| formula | space group | system | method | remark | IP [eV] |
|---|---|---|---|---|---|
| Li2Zn2Si3O9 | P21/c | (100) surface | ML-r2SCAN meta-GGA | - | 6.81 |
| ReLaCs2N4 | P2_1, monoclinic | (001)-oriented surface | ML-r2SCAN meta-GGA | - | 2.39 |
| CaMo2TiO12P2 | C2/c, monoclinic | (111)-oriented surface | ML-r²SCAN+rVV10 | - | 5.17 |
| Bi2SnTe2Se2 | Pnma, orthorhombic | (001)-oriented surface | ML-r²SCAN+rVV10 | - | 5.31 |
| Mo2CaO7 | Pa-3, cubic | (201)-oriented surface | ML-r2SCAN meta-GGA | - | 8.22 |
| AlHS | Pbca, orthorhombic | (001)-oriented surface | ML-r²SCAN+rVV10 | - | 6.89 |
| Ca2SrO3 | Immm, orthorhombic | (114)-oriented surface | ML-r2SCAN meta-GGA | - | 3.89 |
| GaPO4 | P3121 | (10-10) surface | ML-r²SCAN+rVV10 | - | 8.70 |
| hafnium diphosphate | P-1, triclinic | (010)-oriented surface | ML-r2SCAN meta-GGA | - | 8.45 |
| InAl2B15As9P9 | P2_1, monoclinic | (001)-oriented surface | ML-r2SCAN meta-GGA | - | 5.05 |
| SrHfSnS5 | P21/c | (100) surface | ML-r2SCAN meta-GGA | - | 6.03 |
| ZrK2Se3 | P-42_1m, tetragonal | (101)-oriented surface | ML-r2SCAN meta-GGA | - | 4.57 |
| PbTi2O5 | Cmcm, orthorhombic | (112)-oriented surface | ML-r2SCAN meta-GGA | - | 6.00 |
| Mg2RuCl6 | C2/m | (110) surface | ML-r²SCAN+rVV10 | - | 5.71 |
| silicon ditelluride | Pna2_1, orthorhombic | (011)-oriented surface | ML-r²SCAN+rVV10 | - | 5.30 |
| TlO2Li | Pbcn, orthorhombic | (102)-oriented surface | ML-r2SCAN meta-GGA | - | 5.91 |
| Mg2Ga2O5 | C2/m | (001) surface | ML-r²SCAN+rVV10 | - | 6.98 |
| CaSr2Na3Ge2S8 | P1, triclinic | (101)-oriented surface | ML-r2SCAN meta-GGA | - | 4.47 |
| NbAgSr2O6 | P2_1/m, monoclinic | (12-1)-oriented surface | ML-r2SCAN meta-GGA | - | 6.19 |
| rubidium metazirconate | P-3, trigonal | (0001)-oriented surface | ML-r²SCAN+rVV10 | - | 3.52 |
| MoS3 | P21/c | (001) surface | ML-r²SCAN+U+rVV10 | - | 5.33 |
| Zn2NaKAs2 | P-3m1, trigonal | (10-11)-oriented surface | ML-r²SCAN+rVV10 | - | 3.64 |
| CdCaRb2F6 | Pmc2_1, orthorhombic | (102)-oriented surface | ML-r2SCAN meta-GGA | - | 6.40 |
| Pd3O4Ba | C2/m, monoclinic | (110)-oriented surface | ML-r2SCAN meta-GGA | - | 3.38 |
| W2Nb2O11 | P-1, triclinic | (11-2)-oriented surface | ML-r²SCAN+U | - | 7.97 |
| TeAs2C10S2 | Pmm2, orthorhombic | (001)-oriented surface | ML-r²SCAN+rVV10 | - | 4.47 |
| Ag3NdSe3 | R-3, rhombohedral | (01-12)-oriented surface | ML-r2SCAN meta-GGA | 4f levels left out | 5.31 |
| barium titanium trisulfide | Pna2_1, orthorhombic | (100)-oriented surface | ML-r²SCAN+rVV10 | - | 5.68 |
| PdOS | P2_12_12_1, orthorhombic | (001)-oriented surface | ML-r²SCAN+rVV10 | - | 5.40 |
| CdAl4MgGe2Sb8 | I-42m, tetragonal | (211)-oriented surface | ML-r²SCAN+rVV10 | - | 4.93 |
| ZnSc(PO4)(SO4) | I-4m2 | (112) surface | ML-r²SCAN+rVV10 | - | 7.88 |
| Sn2HfF8 | C2/m, monoclinic | (401)-oriented surface | ML-r²SCAN+rVV10 | - | 6.96 |